Estimated by a model fitted to DFT

formula  space group  system  theory  remark  result
sapphire (Al2O3)  -  vacant Al site beside W on the Al site  ML-HSE06  shallow levels aren't counted  transition level above valence band (0/-1) 3.56 eV
cubic Y2O3  -  substitutional Sr on the Y site with one P atom in place of a host O atom as its nearest neighbour  surrogate HSE06  shallow levels aren't counted  ε(+4/+2) referenced to the valence band edge 2.09 eV
wurtzite GaN  P63mc  B on Ga's site next to interstitial O  surrogate HSE06  -  fixed-charge binding energy for B_Ga(0) + O_i(+1) → B_Ga–O_i(+1) 1.16 eV
monoclinic HfO2  -  Fe substituting for Hf next to Sc at a Hf site  ML-estimated HSE06  -  fixed-charge binding energy for Fe_Hf(+1) + Sc_Hf(+1) → Fe_Hf–Sc_Hf(+2) 0.17 eV
β-Si$_3$N$_4$  -  Si vacancy next to interstitial vanadium  estimated HSE06  shallow levels aren't counted  transition level above valence band (+1/0) 0.88 eV
AlN  P63mc  mobile interstitial Cr carrying total charge +1, wurtzite  ML-HSE06  -  long-range migration barrier 2.14 eV
hexagonal La2O3  -  Mg atom occupying a La site next to a N_i interstitial  estimated HSE06  -  pair binding energy (Mg_La(-1) + N_i(+5) → Mg_La–N_i(+4)) 2.11 eV
α-SnO  P4/nmm  Mg on Sn's site next to interstitial Mn  ML-predicted HSE06  -  binding energy (positive if they attract) (between neutral defects) 1.89 eV
InGaZnO4  P2/m  Si on In's site next to Ti on In's site, an ordered alloy  surrogate HSE06  -  binding energy (positive if they attract) (Fermi level at mid-gap) -0.11 eV
hexagonal GeO2  -  Ca at a Ge site next to Si at an O site  surrogate HSE06  shallow levels aren't counted  transition level above valence band (+1/0) 3.45 eV
monoclinic ZrO2  -  Sc on Zr's site next to interstitial C  ML-estimated HSE06  -  binding energy (Fermi level at the conduction band's bottom) -0.24 eV
silicon  -  Fe interstitial next to a Fe interstitial  estimated HSE06  shallow levels aren't counted  ε(+1/0) − E_V 0.73 eV
diamond (C)  -  complex of Ag at a C site and substitutional Nb on the C sublattice  estimated HSE06  -  binding energy associated with Ag_C(0) + Nb_C(+1) → Ag_C–Nb_C(+1) 3.82 eV
cubic BN  -  La at a site normally held by B with the C_N substitutional defect as its nearest neighbour  ML-HSE06  -  complex binding energy for total charge +1 1.88 eV
alpha-quartz SiO2  P3221  complex of Na on the Si site and Sc substituting for Si  ML-HSE06  shallow levels aren't counted  +1/0 transition level relative to the CBM (downward) 6.35 eV
ZnO  -  Ni on interstitial sites in the 0 charge state, wurtzite  ML-HSE06  -  migration barrier 0.75 eV